Estimates, from a fitted model

For each compound: ML-estimated Debye temperature θ_D [K]; ML-estimated formation energy [eV per atom]; ML-estimated bulk modulus [GPa]
ZnAg5: 221, -0.03, 100
Li2S0.95Ni0.05: 574, -1.45, 40
CeNi2PGe: 340, -0.91, 120
SiO1.6S0.4: 471, -2.68, 34
GdGa4Ti2: 347, -0.57, 100
YbCu13: 318, -0.08, 130
PrGe3Ir: 292, -0.73, 110
ordered Al0.5Ga4.5Ni: 320, -0.25, 90
Cu3O: 293, -0.35, 110
CoBiO: 209, -0.70, 74
ZrNi4Pt2: 336, -0.50, 220
La4.03RhIn0.97: 166, -0.54, 46
NbRh2B2: 400, -0.60, 280
Eu4Mg3Fe2Si5: 303, -0.51, 60
B7K8Te2: 237, -0.32, 21
NdBRh4: 328, -0.58, 190
YNi5Si3: 464, -0.69, 160
Rh1.08Co0.02Ge0.98: 337, -0.56, 170
SrFe2Sb2: 213, -0.42, 53
Gd3NbO7: 422, -3.59, 130
Sr2YBi2S2O4 (#139): 254, -2.25, 65
Ca0.94Eu0.06Ni1.97As2: 296, -0.69, 78
Be2GdPd5: 309, -0.69, 150
Sc3Ta7: 199, -0.01, 130
EuSn4: 181, -0.45, 48
Na3Ga2Rh: 230, -0.28, 32
Ag0.9Lu0.1: 210, -0.12, 100
CsGdW2O8: 282, -2.69, 90
Ti3Sn: 297, -0.38, 110
Zr0.72S0.18Fe6Sn6: 351, -0.13, 110
BRu3: 439, -0.13, 310
Cs7Pd2Br15: 109, -1.39, 12